# Learned estimates of DFT results for possibly hypothetical materials (not calculations)

Task: estimate the ML-DD-r²SCANH with spin-orbit coupling result for CsSb2O4(PO4) (C2/m).
Answer: estimated band gap 6.2 eV

Task: estimate the ML-G0W0 with spin-orbit coupling result for CsBa3PbBi (Pmc2_1).
Answer: estimated band gap 0.6 eV

Q: What does ML-HSE give for BaLaV8Cu2O21 (P4/mmm)?
A: The estimated band gap is 0.5 eV.

Task: estimate the ML-HSE result for Sr6At7Cl5 (C2/c).
Answer: estimated band gap 4.2 eV

Q: What does ML-HSE give for Ga7ScN8 (P3m1)?
A: The estimated band gap is 3.4 eV.

Task: estimate the ML-GW (G₀W₀@r²SCAN+U) result for Ba2CaWO6 (R-3).
Answer: estimated band gap 4.9 eV

Task: estimate the ML-HSE result for TeRuAs6 (C2/m).
Answer: estimated band gap 0.1 eV

Q: What does an ML model of an optimally tuned hybrid give for NaSr4AgSb2O2 (I-4m2)?
A: The estimated band gap is 1.5 eV.

Task: estimate the ML-HSE result for Li3RuH7 (P4_2/mnm).
Answer: estimated band gap 4.0 eV

Task: estimate the ML-HSE result for Sb4SeS2 (R-3m).
Answer: estimated band gap 0.0 eV

Task: estimate the ML-HSE result for Na2RbVO4 (Pca2_1).
Answer: estimated band gap 5.7 eV

Q: What does ML-HSE give for Rb3Nd3Sc2Bi2W6O30 (C2/c) (remark: 4f levels left out)?
A: The estimated band gap is 4.5 eV.

Q: What does ML-HSE give for InAl2As3 (I-4m2)?
A: The estimated band gap is 1.9 eV.

Task: estimate the ML-HSE result for BiCrSe2 (P2_1/m).
Answer: estimated band gap 0.0 eV

Q: What does ML-HSE give for InTa2O5N (P2_1/c)?
A: The estimated band gap is 3.9 eV.

Q: What does ML-HSE give for K3Y2PuS6 (Cmcm)?
A: The estimated band gap is 2.5 eV.

Q: What does ML-HSE06+D3 give for Al2P2SeS7 (P-4)?
A: The estimated band gap is 3.1 eV.

Q: What does ML-HSE give for BiPtF7 (P2_1/c)?
A: The estimated band gap is 4.0 eV.

Task: estimate the ML-HSE result for Si3Ge(AsO4)4 (P21).
Answer: estimated band gap 5.7 eV

Q: What does ML-HSE give for SrAm2Co2O7 (I41/amd)?
A: The estimated band gap is 0.5 eV.

Task: estimate the ML-HSE06 with spin-orbit coupling result for Ag3SbTe2S2 (C2).
Answer: estimated band gap 0.8 eV

Task: estimate the ML-HSE result for KRbNa2Ag2Cl6 (P-1).
Answer: estimated band gap 4.2 eV

Task: estimate the ML-HSE result for Tl2CaF8 (Pc).
Answer: estimated band gap 4.2 eV

Q: What does ML-HSE give for MnGe3Te4 (R3m)?
A: The estimated band gap is 0.8 eV.